amorphous Se71S20Si9 by ML-HSE06 (remark: a learned potential made the glass) => estimated energy gap excluding band tails 2.50 eV
orthorhombic Hf3Lu2 [Cmcm, No. 63] by ML-r2SCAN => E_form 0.07 eV atom⁻¹
film of hexagonal Co(0001) on SnTe(110) by ML-r2SCAN+rVV10 (remark: this method failed a lab check) => work of interfacial separation 1.70 J/m2
triclinic Cs3RbSe4Zn2 [P-1, No. 2] by ML-HSE06 with spin-orbit coupling where it matters, averaged at 300 K, over all directions => HSE06 mean hole effective mass mh* 2.81 m0
interface between Pd(111) and N-terminated ε-Fe2N-structured Ta2N(0001) by ML-r2SCAN+rVV10 (remark: this method failed a lab check) => work of separation (WoS) 2.31 J/m2
triclinic Cs3H9N11O16Pt [P-1, No. 2] by ML-HSE06 => ε_inf 2.59
monoclinic O5Sc2Ti [C2/c, No. 15] by ML-r2SCAN => E_form -3.63 eV atom⁻¹
tetragonal ZrO2(001)/InTaO4(010) junction by ML-r2SCAN+rVV10 with HSE06 band edges => valence band offset (ZrO2 relative to InTaO4) 0.02 eV
orthorhombic Ag2O5Zn2 [Pna2_1, No. 33] by ML-r2SCAN+U => incompressibility 98 GPa
β-Al0.5In0.5GaO3/β-Al1.5In0.25Ga0.25O3 on β-Ga2O3(−201) by an ML model of a dielectric-dependent hybrid with spin–orbit coupling (remark: this method failed a lab check) => valence band offset (β-Al0.5In0.5GaO3 relative to β-Al1.5In0.25Ga0.25O3) 0.61 eV
rhombohedral BPt [R-3m, No. 166], (01-12) slab by ML-r2SCAN => Ead of H using r²SCAN -0.57 eV
amorphous Sb82Mg10Y8 oxynitride with 14% N by an ML model of a learned potential => mass density 4.95 g/cm³
interface between Cr(110) and Zr-terminated orthorhombic perovskite-structured SrZrO3(101) by ML-r2SCAN+rVV10 with HSE06 band edges => Schottky barrier Φn 1.47 eV
HfN/Ge(100) interface by ML-r2SCAN with HSE06 band edges (remark: this method failed a lab check) => Schottky barrier Φn 0.64 eV
rhombohedral Ga6O12Re [R-3, No. 148] by ML-HSE06 => estimated VBM–CBM gap 1.72 eV
orthorhombic Mg3O4Sr [Pmn2_1, No. 31] by ML-r2SCAN => CBM effective mass 0.40 m0